| compound | theory | remark | φBn [eV] |
|---|---|---|---|
| Pt3Si/InAlP2(001) metal-semiconductor junction | ML-r2SCAN with HSE06 band edges | this method failed a lab check | 1.21 |
| Ca2In/ZnO(10-10) metal-semiconductor junction | ML-r2SCAN with HSE06 band edges | this method failed a lab check | -0.13 |
| HfB2/Si(111) metal-semiconductor junction, with interfacial Se | ML-r2SCAN with HSE06 band edges | this method failed a lab check | 0.37 |
| Hf2Pd/AlN(0001) metal-semiconductor junction | ML-r2SCAN with HSE06 band edges | this method failed a lab check | 2.88 |
| CaSi/Ge(001) metal-semiconductor junction | ML-r2SCAN with HSE06 band edges | this method failed a lab check | 0.43 |
| VPd3/GaN(0001) metal-semiconductor junction | ML-r2SCAN with HSE06 band edges | this method failed a lab check | 1.08 |
| ZrRu2/3C-SiC(001) metal-semiconductor junction | ML-r2SCAN with HSE06 band edges | this method failed a lab check | 0.51 |
| Ti5Sn3/Si(111) metal-semiconductor junction | ML-r2SCAN with HSE06 band edges | this method failed a lab check | 0.34 |
| Ta3B4 on diamond(111) | ML-r2SCAN with HSE06 band edges | this method failed a lab check | 4.44 |
| RhTe/GaAs(001) metal-semiconductor junction | ML-r2SCAN with HSE06 band edges | this method failed a lab check | 0.80 |
| Pt3Sn/ZnO(10-10) metal-semiconductor junction | ML-r2SCAN with HSE06 band edges | this method failed a lab check | 0.19 |
| Zn/β-Ga2O3(001) metal-semiconductor junction | ML-r2SCAN with HSE06 band edges | this method failed a lab check | 0.69 |
| RuSb on β-Ga2O3(100) | ML-r2SCAN with HSE06 band edges | this method failed a lab check | 1.02 |
| CoSn2/GaN(10-10) metal-semiconductor junction | ML-r2SCAN with HSE06 band edges | this method failed a lab check | 1.15 |
| ZrW2/ZnS(001) metal-semiconductor junction | ML-r2SCAN with HSE06 band edges | this method failed a lab check | 1.02 |
| CoSi2/4H-SiC(000-1) metal-semiconductor junction | ML-r2SCAN with HSE06 band edges | this method failed a lab check | 1.34 |